These calculated values have been blurred a little, so none is exact.

The binding energy for neutral pair from neutral constituents (positive means attraction) obtained with approximate HSE06 hybrid DFT for the (V_O–V_O) defect complex in anatase titanium dioxide is 0.16 eV.
Evaluating the binding energy for neutral pair from neutral constituents (positive means attraction) for N on Te's site next to P on Te's site in ZnTe (F-43m) with approximate HSE06 hybrid DFT gives 0.6 eV.
The approximate HSE06 hybrid DFT result for the binding energy for neutral pair from neutral constituents (positive means attraction) of In on Ge's site next to a vacancy of Ge in diamond-cubic Ge (Fd-3m) is about 2.0 eV.
Entry for the (C_Si–P_Si) defect complex in silicon-I: approximate HSE06 hybrid DFT binding energy for neutral pair from neutral constituents (positive means attraction) = -0.74 eV.
In the approximate HSE06 hybrid DFT description of the (F_O–V_O) defect complex in anatase titanium dioxide (I4_1/amd), the binding energy for neutral pair from neutral constituents (positive means attraction) is 0.49 eV.
The entry for the (B_Si–F_C) defect complex in 4H-silicon carbide records the approximate HSE06 hybrid DFT binding energy for neutral pair from neutral constituents (positive means attraction) as 4.5 eV.
Within approximate HSE06 hybrid DFT, the binding energy for neutral pair from neutral constituents (positive means attraction) for the (La_Ca–V_F) defect complex in fluorite calcium fluoride comes to 1.06 eV.
For the (As_Si–B_Si) defect complex in zincblende Si0.5Ge0.5 (F-43m, an ordered alloy) (remark: As_Si–B_Si(0) can rearrange into a lower defect; B_Si(-1) can rearrange into a lower defect), the approximate HSE06 hybrid DFT binding energy for neutral pair from neutral constituents (positive means attraction) is about 1.37 eV.
Density functional theory with approximate HSE06 hybrid DFT puts the binding energy for neutral pair from neutral constituents (positive means attraction) for the (I_Te–V_Cd) defect complex in zincblende cadmium telluride (F-43m) at about 1.54 eV.
For a system consisting of Sb on Si's site next to interstitial Ni in diamond cubic Si (Fd-3m), the approximate HSE06 hybrid DFT binding energy for neutral pair from neutral constituents (positive means attraction) is about -0.5 eV.
Using approximate HSE06 hybrid DFT, we find that the binding energy for neutral pair from neutral constituents (positive means attraction) for Mg on Hf's site next to Ti on Hf's site in HfZrO4 (Pc, an ordered alloy) (remark: the host may rearrange around Mg_Hf(0)) is about 0.37 eV.
In the approximate HSE06 hybrid DFT description of F on O's site next to Si on Hf's site in monoclinic HfO2 (P21/c), the binding energy for neutral pair from neutral constituents (positive means attraction) is about 0.98 eV.
The binding energy for neutral pair from neutral constituents (positive means attraction) for the (B_Si–B_Si) defect complex in β-silicon nitride (remark: the host may rearrange around B_Si–B_Si(0)), according to approximate HSE06 hybrid DFT, is 1.02 eV.
With approximate HSE06 hybrid DFT, the binding energy for neutral pair from neutral constituents (positive means attraction) for La on Zr's site next to Ta on Zr's site in monoclinic ZrO2 (P21/c) is 4.4 eV.
Within the approximate HSE06 hybrid DFT approximation, the binding energy for neutral pair from neutral constituents (positive means attraction) for the (O_C–P_Si) defect complex in 3C-silicon carbide takes the value about 1.6 eV.
Result for the (Ca_Ga–V_Ga) defect complex in β-gallium(III) oxide (remark: Ca_Ga–v_Ga(0) can rearrange into a lower defect; Ca_Ga–v_Ga can rearrange into a lower defect; v_Ga can rearrange into a lower defect), approximate HSE06 hybrid DFT level, binding energy for neutral pair from neutral constituents (positive means attraction): about 1.9 eV.
